Estimated by a model fitted to DFT

Crystal	Space group	Case	Functional	Remark	Result
m-zirconium(IV) oxide	-	Mg at the Zr position paired with Y at the Zr position	surrogate HSE06	shallow levels aren't counted	transition level above valence band (0/-1) 0.99 eV
cubic boron nitride	-	B-site vacancy paired with a F interstitial defect	ML-HSE06	shallow levels aren't counted	transition level above valence band (-1/-2) 3.01 eV
cubic diamond (carbon)	-	Ga at a substitutional site paired with a lattice vacancy	ML-estimated HSE06	shallow levels aren't counted	transition level above valence band (+1/0) 0.52 eV
ZnTe	F-43m	Sr on Zn's site next to interstitial F	surrogate HSE06	shallow levels aren't counted	transition level above valence band (0/-1) 0.18 eV
monoclinic hafnium(IV) oxide	-	Al at the Hf position paired with As at the Hf position	surrogate HSE06	shallow levels aren't counted	transition level above valence band (+1/0) 0.74 eV
hexagonal La2O3	P-3m1	Al on La's site next to Ca on La's site	estimated HSE06	shallow levels aren't counted	transition level above valence band (0/-1) 0.82 eV
4H-carborundum	-	Bi at the C position paired with Cl at the Si position	ML-predicted HSE06	shallow levels aren't counted	transition level above valence band (+2/+1) 1.56 eV
β-gallium sesquioxide	C2/m	Mo at the Ga position paired with Zr at the Ga position	surrogate HSE06	shallow levels aren't counted	transition level above valence band (+3/+2) 1.7 eV
cubic scandium sesquioxide	-	Sn at the Sc position paired with Zr at the Sc position	ML-predicted HSE06	shallow levels aren't counted	transition level above valence band (0/-2) 5.36 eV
cubic indium monophosphide	F-43m	Ga at the P position paired with a H interstitial defect	surrogate HSE06	shallow levels aren't counted	transition level above valence band (0/-1) 0.76 eV
wurtzite GaN	P63mc	Hf on Ga's site next to a vacancy of Ga	surrogate HSE06	shallow levels aren't counted	transition level above valence band (0/-1) 1.38 eV
rutile TiO2	P42/mnm	Br on O's site next to Ge on Ti's site	surrogate HSE06	shallow levels aren't counted	transition level above valence band (+4/+3) 0.25 eV
alpha-quartz silicon(IV) oxide	-	I at the O position paired with S at the O position	ML-predicted HSE06	shallow levels aren't counted	transition level above valence band (+1/0) 5.9 eV
HfSiO4	I41/amd	In on Hf's site next to Zn on Si's site	ML-estimated HSE06	shallow levels aren't counted	transition level above valence band (0/-1) 0.92 eV
alpha-tin(II) oxide	P4/nmm	La at the Sn position paired with Sr at the Sn position	surrogate HSE06	shallow levels aren't counted	transition level above valence band (+1/-1) 0.41 eV
rock-salt magnesium monoxide	-	In at the Mg position paired with a F interstitial defect	ML-HSE06	shallow levels aren't counted	transition level above valence band (0/-1) 6.33 eV
rutile germanium(IV) oxide	-	Na at the Ge position paired with a H interstitial defect	ML-HSE06	shallow levels aren't counted	transition level above valence band (-1/-2) 1.42 eV
rhombohedral lanthanum aluminium oxide	R-3c	C at the Al position paired with Hf at the Al position	ML-HSE06	shallow levels aren't counted	transition level above valence band (+2/0) 4.44 eV
sinoite (disilicon dinitride oxide)	-	Zr at the Si position paired with a vanadium interstitial defect	ML-HSE06	shallow levels aren't counted	transition level above valence band (+2/+1) 2.09 eV
bixbyite diindium trioxide	Ia-3	Mo at the In position paired with Mo at the In position	ML-HSE06	shallow levels aren't counted	transition level above valence band (+5/+4) 0.84 eV
ZB gallium monoarsenide	-	Ge at the Ga position paired with a Na interstitial defect	ML-predicted HSE06	shallow levels aren't counted	transition level above valence band (+2/0) 1.19 eV
zircon-type ZrSiO4	-	Mn at the Zr position paired with Sn at the Si position	estimated HSE06	shallow levels aren't counted	transition level above valence band (-2/-3) 6.34 eV
2H-MoS2	P63/mmc	Nb on Mo's site next to Ti on Mo's site	ML-predicted HSE06	shallow levels aren't counted	transition level above valence band (-1/-2) 0.61 eV
zinc-blende Si0.5Ge0.5	-	Sn at the Si position paired with a H interstitial defect, an ordered alloy	ML-estimated HSE06	shallow levels aren't counted	transition level above valence band (+1/-1) 0.48 eV
ordered Hf0.5Zr0.5O2	Pc	Ba at the Zr position paired with La at the Hf position, an ordered alloy	estimated HSE06	shallow levels aren't counted	transition level above valence band (0/-1) 0.84 eV
diamond cubic Si	Fd-3m	N on Si's site next to interstitial Mn	surrogate HSE06	shallow levels aren't counted	transition level above valence band (+1/0) 0.54 eV
alpha-germanium	-	In at a substitutional site paired with K at a substitutional site	ML-estimated HSE06	shallow levels aren't counted	transition level above valence band (0/-1) 0.45 eV
2H-tungsten(IV) selenide	-	Al at the W position paired with Cd at the W position	ML-HSE06	shallow levels aren't counted	transition level above valence band (-2/-3) 0.9 eV
corundum (aluminum(III) oxide)	-	Sn at the Al position paired with Ti at the Al position	estimated HSE06	shallow levels aren't counted	transition level above valence band (-1/-2) 6.77 eV
InGaZnO4	P2/m	Mg on Zn's site next to W on Ga's site, an ordered alloy	surrogate HSE06	shallow levels aren't counted	transition level above valence band (+2/+1) 2.55 eV
wurtzite beryllium monoxide	P63mc	C at the O position paired with Ni at the Be position	estimated HSE06	shallow levels aren't counted	transition level above valence band (+4/+3) 0.34 eV
CuAu-I ordered In0.5Ga0.5As	P-4m2	Mg at the In position paired with Zn at the Ga position, an ordered alloy	ML-predicted HSE06	shallow levels aren't counted	transition level above valence band (-1/-2) 0.21 eV